Estimates, from a fitted model

For each compound: ML-estimated forbidden gap [electronvolts]; ML-estimated static dielectric constant ε(0)
TiSeO 0.51 36.5
Al0.9In0.1N (P6_3mc, hexagonal) 4.95 9.7
CuRe2RbSe4 1.03 11.9
NaLi3Te3 1.17 13.0
Fe4Sr3S9 (Pnma, orthorhombic) 0.55 17.8
Li0.5Zn0.8Ge1.2Ga0.5N3 3.22 9.9
NbTiN3 1.34 71
NaMn0.68Re0.32O4 (I41/a) 2.24 7.8
Cu1.7575Li0.0925Zn0.66Cd0.44SnS4.1 1.42 10.9
AgNa2Br2I 3.31 8.3
RbSiP2O7F 7.77 5.7
Na4Cu2Sn5PtSe16 1.19 13.3
CrMn2CaO6 1.36 18.0
Li0.6Al1.4Se1.9 (I-42d, tetragonal) 3.11 8.9
BiFe2LiS5 0.72 26.2
Ba1.3Sr0.7GeSe4 (P2_1, monoclinic) 2.34 12.5